Compound & Symmetry & System & Method & Remark & E_vac − E_CBM [eV] \\
\hline
Hf2N2Te & I4/mmm & (0 0 1)-oriented surface, from the bulk band edges & ML-r2SCAN & - & 5.06 \\
La3HoSe6 & Cmc21 & (1 1 0)-oriented surface, from the bulk band edges & ML-r2SCAN+rVV10 & 4f levels left out & 3.67 \\
Rb2TeH6 & Fm-3m & (1 1 1)-oriented surface, from the bulk band edges & ML-HSE06 & - & 0.85 \\
Mg2Cd3S5 & I-4m2 & (1110) surface, from the bulk band edges & ML-HSE06 & - & 3.93 \\
Sr2CaSi4B2O14 & I-42m & (1 0 1)-oriented surface, from the bulk band edges & ML-HSE06 & - & 0.60 \\
ZnGa2GeN4 & I-42m & (1 0 1)-oriented surface, from the bulk band edges & ML-r2SCAN & - & 3.83 \\
β-potassium chromate(VI) & - & (2 1 0)-oriented surface, from the bulk band edges & ML-r2SCAN & - & 3.58 \\
CaFeAlO4 & Cmcm & (110) surface, from the bulk band edges & ML-HSE06 & - & 1.38 \\
SrLa2CoS5 & I4/mcm & (1 0 2)-oriented surface, from the bulk band edges & ML-r2SCAN & - & 4.01 \\
InPO4 & I-4 & (100) surface, from the bulk band edges & ML-HSE06 & - & 4.74 \\
Ba2CaWO6 & Fm-3m & (100) surface, from the bulk band edges & ML-HSE06 & - & 1.23 \\
Bi6O7(SO4)2 & Ccc2 & (010) surface, from the bulk band edges & ML-r2SCAN & - & 3.08 \\
CaLaMnNbO6 & Pc & (010) surface, from the bulk band edges & ML-r2SCAN & - & 2.65 \\
Be2TeSe & P3m1 & (10-10)-oriented surface, from the bulk band edges & ML-r2SCAN+rVV10 & - & 3.24 \\
Li6Sn2O7 & P21/c & (0 0 1)-oriented surface, from the bulk band edges & ML-r2SCAN & - & 2.47 \\
Y4Hf3O12 & P-1 & (2 1 -3)-oriented surface, from the bulk band edges & ML-HSE06 & - & 1.21 \\
CdBe3Se4 & P-43m & (1 1 0)-oriented surface, from the bulk band edges & ML-HSE06 & - & 2.84 \\
SrNb2O6 (strontium metaniobate) & Pbcn & (1 1 0)-oriented surface, from the bulk band edges & ML-r2SCAN & - & 2.85 \\
Sn7TiO16 & Cc & (1 1 -1)-oriented surface, from the bulk band edges & ML-r2SCAN & - & 5.93 \\
BeSiAs2 & I-42d & (101) surface, from the bulk band edges & ML-r2SCAN & - & 3.64 \\
K2Ca(SO4)2·H2O & P21/m & (1 0 -3)-oriented surface, from the bulk band edges & ML-r2SCAN & - & 0.49 \\
Tl2TiO3 & C2/m & (2 0 -1)-oriented surface, from the bulk band edges & ML-r2SCAN+rVV10 & - & 2.74 \\
Ca3ZnN3 & P1 & (1 0 1)-oriented surface, from the bulk band edges & ML-r2SCAN & - & 2.28 \\
Ba3(PO4)2 & R-3m & (0001) surface, from the bulk band edges & ML-r2SCAN & - & -1.36 \\
Ba6TiO8 & Fm-3m & (2 1 0)-oriented surface, from the bulk band edges & ML-HSE06 & - & 0.29 \\
Li2HgI4 & I-4 & (1 1 0)-oriented surface, from the bulk band edges & ML-r2SCAN+rVV10 & - & 4.31 \\
Na4SnSe4 & P-421c & (0 0 1)-oriented surface, from the bulk band edges & ML-r2SCAN & - & 2.74 \\
Ag2GaNdTe4 & I-4 & (1 2 1)-oriented surface, from the bulk band edges & ML-HSE06 & 4f levels left out & 4.00 \\
SrMgGa4O8 & Imm2 & (1 1 0)-oriented surface, from the bulk band edges & ML-r2SCAN & - & 3.41 \\
CuSeO4 & P21/m & (001) surface, from the bulk band edges & ML-HSE06 & - & 6.26 \\
Si4Hg4PbO14 & Fddd & (1 1 1)-oriented surface, from the bulk band edges & ML-HSE06 & - & 5.30 \\
Hf7CdMo14O57 & P-1 & (1 -1 0)-oriented surface, from the bulk band edges & ML-r2SCAN & - & 5.22 \\